Estimated by a model fitted to DFT

Crystal & Symmetry & System & Functional & Remark & Result \\
\hline
tetragonal SrTiO3 & - & Fe on Ti's site next to K on Sr's site & surrogate HSE06 & shallow levels aren't counted & thermodynamic charge transition level (+1/0) from the valence band 0.44 eV \\
rutile SnO2 & - & complex of F substituting for O and P substituting for O & surrogate HSE06 & shallow levels aren't counted & ε(+2/+1) referenced to the valence band edge 1.58 eV \\
sinoite (Si2N2O) & - & nearest-neighbour configuration of the Ti-on-Si substitution and one C atom in place of a host N atom & surrogate HSE06 & shallow levels aren't counted & energy of the -1/-2 transition above the valence band top 5.68 eV \\
α-quartz SiO2 & - & As on O's site next to interstitial Be & ML-estimated HSE06 & shallow levels aren't counted & (+4/+3) level measured from the valence band maximum 0.15 eV \\
α-Al2O3 & - & complex of carbon substituting for oxygen and a vacancy on the aluminum site & estimated HSE06 & shallow levels aren't counted & transition level above valence band (+5/+3) 1.12 eV \\
zinc-blende SiGe & - & P on Si's site next to Pd on Si's site, an ordered alloy & ML-estimated HSE06 & shallow levels aren't counted & ε(0/-1) above the valence band maximum 0.79 eV \\
bulk 2H-WSe2 & - & interstitial Ni atom and a single Be atom replacing W side by side & estimated HSE06 & shallow levels aren't counted & thermodynamic -1/-2 level above the valence band 0.83 eV \\
InGaZnO4 & P2/m & Zn_Ga-V_Zn pair, an ordered alloy & surrogate HSE06 & shallow levels aren't counted & position of the +1/0 level above the VBM 0.76 eV \\
monoclinic ZrO2 & P21/c & Ca_Zr-Zr_i complex & estimated HSE06 & shallow levels aren't counted & location of ε(+2/+1) above the valence band edge 3.7 eV \\
ZrSiO4 & I41/amd & I on O's site next to interstitial Fe & ML-predicted HSE06 & shallow levels aren't counted & location of ε(+2/+1) above the valence band edge 3.64 eV \\
hexagonal La2O3 & - & extra, interstitial Ni atom beside a Re atom occupying a La site & ML-estimated HSE06 & shallow levels aren't counted & thermodynamic -3/-4 level above the valence band 5.03 eV \\
Cu2O & Pn-3m & Mg on Cu's site next to Sr on Cu's site & estimated HSE06 & shallow levels aren't counted & +2/0 level, VBM-referenced 1.21 eV \\
hexagonal BN & - & phosphorus at a boron site paired with a chromium atom at an interstitial site & ML-predicted HSE06 & shallow levels aren't counted & ε(+3/+2) referenced to the valence band edge 1.25 eV \\
4H-SiC & P63mc & F on C's site next to interstitial Li & ML-predicted HSE06 & shallow levels aren't counted & +4/+2 level, VBM-referenced 0.31 eV \\
β-Si3N4 & - & interstitial Fe beside an Al atom occupying a Si site & ML-estimated HSE06 & shallow levels aren't counted & energy of the +1/0 transition above the valence band top 1.22 eV \\
ZB InP & - & complex of a vacant phosphorus site and a nickel interstitial & ML-estimated HSE06 & shallow levels aren't counted & (+3/+2) level measured from the valence band maximum 0.11 eV \\
w-AlN & - & K on Al's site next to Mn on Al's site & ML-estimated HSE06 & shallow levels aren't counted & transition level above valence band (+2/+1) 0.48 eV \\
diamond-cubic Ge & - & nearest-neighbor pair of Cl replacing a Ge atom and substitutional As on the Ge sublattice & estimated HSE06 & shallow levels aren't counted & transition level above valence band (+1/0) 0.46 eV \\
alpha-CaF2 & - & strontium on the calcium site paired with an extra, interstitial nickel atom & estimated HSE06 & shallow levels aren't counted & transition level for 0/-1 relative to the VBM 8.69 eV \\
C-type Sc2O3 & - & Sn_Sc-V_O pair & ML-HSE06 & shallow levels aren't counted & +1/0 ionization level above the VBM 4.46 eV \\
monoclinic HfO2 & - & Co atom at an interstitial site beside Al at a Hf site & ML-predicted HSE06 & shallow levels aren't counted & position of the +3/+2 level above the VBM 0.14 eV \\
Hf0.5Zr0.5O2 in hafnia's polar orthorhombic form, with Hf and Zr in alternate (001) planes & - & nearest-neighbour pair of the C_Hf substitutional defect and Zn substituting for Hf & surrogate HSE06 & shallow levels aren't counted & +2/+1 level, VBM-referenced 0.91 eV \\
diamond & - & interstitial Ni and the B-on-C substitution side by side & ML-predicted HSE06 & shallow levels aren't counted & transition level above valence band (+1/0) 0.24 eV \\
bixbyite Y2O3 & - & complex of W in place of one Y atom and a H_i interstitial & surrogate HSE06 & shallow levels aren't counted & ε(0/-1) − E_V 4.79 eV \\
zinc-blende GaAs & - & C_As-Cl_i pair & estimated HSE06 & shallow levels aren't counted & 0/-1 charge-state transition energy above the VBM 1.17 eV \\
tungstenite (WS2) & P63/mmc & Ga on S's site next to Ga on W's site & ML-predicted HSE06 & shallow levels aren't counted & transition level for -1/-2 relative to the VBM 0.61 eV \\
bulk 2H-MoS2 & - & F atom occupying a S site next to Sb on the Mo site & estimated HSE06 & shallow levels aren't counted & position of the 0/-1 level above the VBM 1.08 eV \\
B4 ZnO & - & Cd_Zn-Mg_Zn complex & estimated HSE06 & shallow levels aren't counted & energy of the +1/0 transition above the valence band top 0.3 eV \\
zinc-blende GaP & - & nearest-neighbor pair of substitutional titanium on the gallium sublattice and substitutional magnesium on the gallium sublattice & surrogate HSE06 & shallow levels aren't counted & transition level above valence band (0/-1) 1.36 eV \\
HfSiO4 & I41/amd & Mg on Hf's site next to Sr on Hf's site & ML-estimated HSE06 & shallow levels aren't counted & +1/0 charge-state transition energy above the VBM 0.3 eV \\
c-In2O3 & - & Ca on In's site next to interstitial N & surrogate HSE06 & shallow levels aren't counted & +2/+1 charge-state transition energy above the VBM 0.84 eV \\
diamond cubic Si & Fd-3m & interstitial Cr beside Mn replacing a Si atom & ML-predicted HSE06 & shallow levels aren't counted & location of ε(+1/0) above the valence band edge 0.65 eV \\